Values estimated by a neural network for known or invented materials (not first-principles results):

Crystal & Method & Remark & Hole barrier from the first layer into the second [eV] \\
\hline
β-Ga$_{1.5}$In$_{0.5}$O$_{3}$/β-Ga$_{1.75}$Al$_{0.25}$O$_{3}$ heterojunction on a ($\bar{2}$01) β-In$_{0.25}$Ga$_{1.75}$O$_{3}$ substrate & an ML model of a dielectric-dependent hybrid+SOC & this method failed a lab check & 0.21 \\
β-Ga$_{1.75}$Al$_{0.25}$O$_{3}$/β-Al$_{0.75}$In$_{0.5}$Ga$_{0.75}$O$_{3}$ heterojunction on a (010) β-AlIn$_{0.25}$Ga$_{0.75}$O$_{3}$ substrate & an ML model of a dielectric-dependent hybrid+SOC & this method failed a lab check & -0.04 \\